{"formula": "Rb4AgOBr", "sg": "I4mm, no. 107", "xc": "ML-r2SCAN+rVV10 shifted to the HSE06 gap", "n_⊥c (λ = 589 nm)": 1.99}
{"formula": "Cs2CuMnCl6", "sg": "I4/mmm, no. 139", "xc": "ML-r2SCAN shifted to the HSE06 gap", "n_⊥c (λ = 589 nm)": 2.11}
{"formula": "LiCaMoF6", "sg": "P42nm, no. 102", "xc": "ML-r2SCAN+U shifted to the HSE06 gap", "n_⊥c (λ = 589 nm)": 1.52}
{"formula": "Rb3TaTeSe3", "sg": "R3m", "xc": "ML-r2SCAN+rVV10 shifted to the HSE06 gap", "n_⊥c (λ = 589 nm)": 2.32}
{"formula": "KRb2BiCl6", "sg": "R-3, no. 148", "xc": "ML-r2SCAN shifted to the HSE06 gap + SOC", "n_⊥c (λ = 589 nm)": 1.81}
{"formula": "NaLiPaBiO6", "sg": "P42/m, no. 84", "xc": "ML-r2SCAN shifted to the HSE06 gap", "n_⊥c (λ = 589 nm)": 2.12}
{"formula": "Cs2PtI2Cl4", "sg": "I4/mmm, no. 139", "xc": "ML-r2SCAN+rVV10 shifted to the HSE06 gap", "n_⊥c (λ = 589 nm)": 2.28}
{"formula": "TlBi(SeO4)2", "sg": "R-3", "xc": "ML-r2SCAN shifted to the HSE06 gap + SOC", "n_⊥c (λ = 589 nm)": 2.00}
{"formula": "CsScTe2", "sg": "R3m, no. 160", "xc": "ML-r2SCAN shifted to the HSE06 gap", "n_⊥c (λ = 589 nm)": 3.34}
{"formula": "Tl3Ga3W2S6O6", "sg": "P4/nmm, no. 129", "xc": "ML-r2SCAN shifted to the HSE06 gap", "n_⊥c (λ = 589 nm)": 2.55}
{"formula": "C6H18ClN3O7S", "sg": "P31c", "xc": "ML-r2SCAN+rVV10 shifted to the HSE06 gap", "n_⊥c (λ = 589 nm)": 1.61}
{"formula": "NaLaTi2O6", "sg": "R3, no. 146", "xc": "ML-r2SCAN shifted to the HSE06 gap", "n_⊥c (λ = 589 nm)": 2.32}
{"formula": "SnV2I6", "sg": "P-31m, no. 162", "xc": "ML-r2SCAN+rVV10 shifted to the HSE06 gap", "n_⊥c (λ = 589 nm)": 2.52}
{"formula": "Sr3Bi2S6", "sg": "R-3m, no. 166", "xc": "ML-r2SCAN+rVV10 shifted to the HSE06 gap", "n_⊥c (λ = 589 nm)": 3.06}
{"formula": "Na3Ag2F5", "sg": "I4/mmm, no. 139", "xc": "ML-r2SCAN+rVV10 shifted to the HSE06 gap", "n_⊥c (λ = 589 nm)": 1.62}
{"formula": "K3Rb2CeF9", "sg": "P-3m1", "xc": "ML-r2SCAN shifted to the HSE06 gap", "n_⊥c (λ = 589 nm)": 1.43}
{"formula": "Li2C2", "sg": "P63/mmc, no. 194", "xc": "ML-r2SCAN shifted to the HSE06 gap", "n_⊥c (λ = 589 nm)": 1.83}
{"formula": "RbCdTlCl6", "sg": "P312, no. 149", "xc": "ML-r2SCAN+rVV10 shifted to the HSE06 gap", "n_⊥c (λ = 589 nm)": 1.80}
{"formula": "CaTcBr6", "sg": "R-3, no. 148", "xc": "ML-r2SCAN+rVV10 shifted to the HSE06 gap", "n_⊥c (λ = 589 nm)": 2.43}
{"formula": "KCaScBr6", "sg": "P-31c, no. 163", "xc": "ML-r2SCAN+rVV10 shifted to the HSE06 gap", "n_⊥c (λ = 589 nm)": 1.81}
{"formula": "La3NiSiS7", "sg": "P63, no. 173", "xc": "ML-r2SCAN shifted to the HSE06 gap", "n_⊥c (λ = 589 nm)": 2.67}
{"formula": "Ba2ScO3F", "sg": "I4mm, no. 107", "xc": "ML-r2SCAN shifted to the HSE06 gap", "n_⊥c (λ = 589 nm)": 1.90}
{"formula": "CaAs2F6", "sg": "P-31m", "xc": "ML-r2SCAN+U shifted to the HSE06 gap", "n_⊥c (λ = 589 nm)": 1.77}
{"formula": "Ba3(BO3)As", "sg": "P63/mmc, no. 194", "xc": "ML-r2SCAN shifted to the HSE06 gap", "n_⊥c (λ = 589 nm)": 2.45}